ML-HSE predicts that a-SiAlSrOx (Si:Al:Sr = 35:34:31) (remark: a learned potential made the glass) has a predicted band gap including tail states of 5.29 eV. ML-r²SCAN predicts that a-Si-Ta-O-N (cation ratio Si:Ta = 88:12, N/(N+O) = 0.29) (remark: a learned potential made the glass) has a predicted band gap including tail states of 2.50 eV. ML-r²SCAN gives amorphous Si81Al19 oxynitride with 20% N (remark: a learned potential made the glass) a predicted band gap including tail states of 4.06 eV. ML-r²SCAN+D3 predicts that amorphous Ge22Ga9Se37Te32 (remark: a learned potential made the glass) has a predicted energy gap excluding band tails of 1.21 eV. ML-HSE predicts that a-SiScMgOx (Si:Sc:Mg = 38:35:27) (remark: a learned potential made the glass) has a predicted band gap including tail states of 5.49 eV. ML-r²SCAN predicts that amorphous Sb36Ta28Mg20Al16 oxide (remark: a learned potential made the glass) has a predicted band gap including tail states of 3.36 eV. ML-HSE predicts that a-TiYSiOx (Ti:Y:Si = 46:34:20) (remark: a learned potential made the glass) has a predicted band gap including tail states of 4.41 eV. ML-r²SCAN+D3 gives a-Ge–Se (41 at.% Ge and 59 at.% Se) (remark: a learned potential made the glass) a predicted energy gap excluding band tails of 1.62 eV. ML-r²SCAN predicts that a-TiSiLaOx (Ti:Si:La = 55:36:9) (remark: a learned potential made the glass) has a predicted band gap including tail states of 3.05 eV. ML-HSE predicts that a-Si-Al-La-O-N (cation ratio Si:Al:La = 77:13:10, N/(N+O) = 0.39) (remark: a learned potential made the glass) has a predicted band gap including tail states of 4.40 eV. ML-HSE predicts that amorphous Ge46Si16Te27S11 (remark: a learned potential made the glass) has a predicted energy gap excluding band tails of 1.49 eV. ML-HSE predicts that a-SiLaAlOx (Si:La:Al = 43:37:20) (remark: a learned potential made the glass) has a predicted band gap including tail states of 5.69 eV. ML-HSE gives a-Sb–Se–S (18 at.% Sb, 75 at.% Se and 7 at.% S) (remark: a learned potential made the glass) a predicted energy gap excluding band tails of 1.61 eV. ML-r²SCAN predicts that a-AlMgSiTiOx (Al:Mg:Si:Ti = 48:38:9:5) (remark: a learned potential made the glass) has a predicted band gap including tail states of 3.51 eV. ML-HSE gives a-Ge–Sb–S (27 at.% Ge, 5 at.% Sb and 68 at.% S) (remark: a learned potential made the glass) a predicted energy gap excluding band tails of 3.03 eV. ML-HSE predicts that a-Si-Ti-O-N (cation ratio Si:Ti = 96:4, N/(N+O) = 0.11) (remark: a learned potential made the glass) has a predicted band gap including tail states of 4.00 eV. ML-r²SCAN gives a-AlLaSiTaOx (Al:La:Si:Ta = 45:31:20:4) (remark: a learned potential made the glass) a predicted band gap including tail states of 4.30 eV. ML-r²SCAN+D3 predicts that amorphous Ge36Si10Te34Se20 (remark: a learned potential made the glass) has a predicted energy gap excluding band tails of 1.20 eV. ML-HSE predicts that amorphous Si47Al23Y18Zr12 oxide (remark: a learned potential made the glass) has a predicted band gap including tail states of 5.53 eV. ML-r²SCAN+D3 gives amorphous As10Si26Sb59Se5 (remark: a learned potential made the glass) a predicted energy gap excluding band tails of 1.11 eV. ML-r²SCAN gives a-SiTiTaOx (Si:Ti:Ta = 59:25:16) (remark: a learned potential made the glass) a predicted band gap including tail states of 3.49 eV. ML-r²SCAN gives a-MgSiAlOx (Mg:Si:Al = 57:36:7) (remark: a learned potential made the glass) a predicted band gap including tail states of 4.13 eV. ML-HSE predicts that a-SiMgTiOx (Si:Mg:Ti = 61:35:4) (remark: a learned potential made the glass) has a predicted band gap including tail states of 4.73 eV. ML-HSE gives a-Ti-Si-O-N (cation ratio Ti:Si = 57:43, N/(N+O) = 0.4) (remark: a learned potential made the glass) a predicted band gap including tail states of 2.83 eV. ML-r²SCAN gives a-Si-Ta-Y-O-N (cation ratio Si:Ta:Y = 48:48:4, N/(N+O) = 0.06) (remark: a learned potential made the glass) a predicted band gap including tail states of 3.35 eV. ML-HSE gives a-Al-Si-O-N (cation ratio Al:Si = 51:49, N/(N+O) = 0.1) (remark: a learned potential made the glass) a predicted band gap including tail states of 4.83 eV. ML-r²SCAN+D3 predicts that a-Sb–Te–Se (15 at.% Sb, 20 at.% Te and 65 at.% Se) (remark: a learned potential made the glass) has a predicted energy gap excluding band tails of 1.03 eV. ML-HSE predicts that a-Ge–Si–As–S (6 at.% Ge, 10 at.% Si, 42 at.% As and 42 at.% S) (remark: a learned potential made the glass) has a predicted energy gap excluding band tails of 2.35 eV. ML-HSE predicts that a-LaSiTiOx (La:Si:Ti = 61:26:13) (remark: a learned potential made the glass) has a predicted band gap including tail states of 5.01 eV. ML-r²SCAN predicts that a-MgSrScSiOx (Mg:Sr:Sc:Si = 43:37:14:6) (remark: a learned potential made the glass) has a predicted band gap including tail states of 3.50 eV. ML-r²SCAN predicts that a-AlSiMgOx (Al:Si:Mg = 65:21:14) (remark: a learned potential made the glass) has a predicted band gap including tail states of 4.16 eV. ML-r²SCAN+D3 predicts that a-Ge–Si–Se–S (44 at.% Ge, 13 at.% Si, 36 at.% Se and 7 at.% S) (remark: a learned potential made the glass) has a predicted energy gap excluding band tails of 1.42 eV.